According to ML-DFT-PBEsol, Hf$_2$Ti$_2$Co$_2$Ge$_3$ (P2$_1$, No. 4) has an energy of formation of -0.71 eV/atom.
According to ML-r2SCAN+U, Ni$_2$Ti$_3$V(SnO$_4$)$_6$ (P1, No. 1) has an energy of formation of -2.11 eV/atom.
At the ML-DFT-r2SCAN level, Ti3P (Cmmm) shows an energy of formation of -0.81 eV/atom.
According to ML-DFT-r2SCAN, HgAl$_{12}$ (R$\bar{3}$, No. 148) has an energy of formation of 0.08 eV/atom.
At the ML-DFT-r2SCAN level, Ca3GeB2O7 (R-3m) shows an energy of formation of -2.75 eV/atom.
According to ML-DFT-r2SCAN, Th$_5$C$_3$ (C2, No. 5) has an energy of formation of -0.30 eV/atom.
At the ML-DFT-r2SCAN level, Zn$_6$Co$_3$Ni$_{14}$Rh$_6$ (P6/mmm, No. 191) shows an energy of formation of -0.08 eV/atom.
At the ML-DFT-HSE06 level, K$_2$AgSiO$_4$ (P4/nmm, No. 129) shows an energy of formation of -1.73 eV/atom.